# Learned estimates of DFT results for materials that may not exist

Calculations on CrBe2Ga (P4/mmm) with ML-r2SCAN yield a plasma frequency of 4.33 eV.
Calculations on Rb3LiNbO5 (P2/m) with ML-HSE06 yield an estimated band gap of 2.87 eV.
With ML-DD-RSH-CAM, we obtain for a C_N center in Pa3N5 (Cmcm) (remark: further charges may be stable) a transition level above valence band (+1/0) of 0.76 eV.
With ML-PBEsol, we obtain for Sc3PTe2 (C2/m) a phonon-limited resistivity at 300 K of 38.2 μΩ cm.
Calculations on the Nb(110)/LiNbO3(11−20) interface with ML-r²SCAN+rVV10 with HSE06 band edges yield an electron barrier of 0.76 eV.
Calculations on Fr2LuSc5O10 (C2/m) with ML-r2SCAN yield a mean lattice thermal conductivity with one isotope of each element at 300 K by the Boltzmann equation in r2SCAN of 4.9 W/(m K).
Calculations on 1L-α-In2Se3 (octahedral In down) on a PtTe electrode with ML-r²SCAN+rVV10 yield a unrelaxed work of separation of 0.36 J/m².
Calculations on a film of amorphous B0.8Pr0.2O1.5 on GaN with ML-r²SCAN with hybrid band edges (remark: a learned potential made the glass; this method failed a lab check; 4f levels left out) yield an electron barrier of 3.64 eV.